## silver indium tungsten oxide in I-4
ML-r²SCAN results
F_vib(100 K): 63.3 meV per atom

## Ni2ScTaO6 in R3
ML-r2SCAN+U results
F_vib(100 K): 65.3 meV per atom

## CaPd2Sb2 in I4/mmm
ML-r²SCAN results
F_vib(100 K): 11.2 meV per atom

## GeFeS2 in Aem2
ML-r2SCAN+rVV10 results
F_vib(100 K): 34.2 meV per atom